# Surrogate-model predictions for known or invented materials

When the β-AlGa0.75In0.25O3/β-Al1.5In0.25Ga0.25O3 interface, strained to β-Ga2O3 (−201) is calculated with an ML model of a dielectric-dependent hybrid+SOC (remark: this method failed a lab check), the hole barrier from the first layer into the second is 0.14 eV.
We ran ML-HSE06+SOC on the InAs/In0.375Al0.625As0.5Sb0.5 interface, strained to In0.25Al0.75Sb (110) (remark: this method failed a lab check) and found that its electron barrier from the first layer into the second is 0.94 eV.
When Sn on In's site in Ag2InAlTe4 (space group I-4) is calculated with ML-HSE (remark: further charges may be stable), the transition level above valence band (+1/0) is 0.98 eV.
When the (010) surface of NaPdMgSnS4 (space group Pc) is calculated with ML-r²SCAN, the ionization energy is 5.18 eV.
We ran ML-r²SCAN on a-SiO2/(Ga,Nd)Ox/a-HfO2 (Ga:Nd = 75:25 in the interlayer) (remark: a learned potential made the glass; this method failed a lab check; the HfO2 is largely crystalline) and found that its threshold shift is -0.122 V.
We ran ML-GGA-PBEsol on a neutral vacancy on the Al sublattice in CuRhAl (space group P-62m) (μ_Al at the Al-rich limit) and found that its formation energy is 2.90 eV.
When the (112) surface of KAlF4 (space group P4/mmm) (from the bulk band edges) is calculated with ML-HSE, the ionization energy is 10.45 eV.
We ran ML-HSE on Cd3V2O8 (space group C2) (remark: without LO-TO splitting) and found that its highest zone-center phonon is 907 cm⁻¹.
When a Ca2TiO4(101) slab (space group Pnma) is calculated with ML-r2SCAN+rVV10, the surface energy is 1.23 J/m².
When Pm-3m YB6(110) on F-43m GaP(100), fit 2 is calculated with ML-r2SCAN+rVV10 with HSE06 band edges (remark: this method failed a lab check), the electron barrier is 1.24 eV.
When MoP(10-11) on a BAs(110) substrate is calculated with ML-r2SCAN+rVV10 (remark: this method failed a lab check), the work of separation is 2.31 J/m².
When In(101) on ScPO4(100) (zircon structure) is calculated with ML-r2SCAN+rVV10 (remark: this method failed a lab check), the work of separation is 0.41 J/m².
When Y3RhZn2 (space group Cmmm) is calculated with ML-r²SCAN, the bulk modulus is 78 GPa.
We ran ML-r²SCAN on CaCO3 (space group C2/c) (remark: without LO-TO splitting) and found that its highest zone-center phonon is 1551 cm⁻¹.
When R-3 CrI3(0001) on R-3m BaGeF6(10-10) is calculated with ML-r2SCAN+rVV10 with HSE06 band edges, the valence offset (film less substrate) is 4.65 eV.
We ran ML-r2SCAN+rVV10 on KAs(001) on a Mg3NF3(100) substrate (remark: this method failed a lab check) and found that its work of separation is 0.41 J/m².